Ca₄Cu₃O₆Se [Im3̄m] by ML-r²SCAN+U => predicted band gap 0.36 eV
Ag₇Te₄Rh₇S₄ [Pmmm] by ML-HSE => formation energy -0.29 eV per atom
Na(110) on top of Ti-terminated Ti₂SnC(0001) (211 MAX structure) by ML-r²SCAN+rVV10 (remark: this method failed a lab check) => work of separation 1.45 J/m²
Ni₈RhPt₂ [C2/m] by ML-r²SCAN, from the Fermi surface => mean plasma frequency 5.13 eV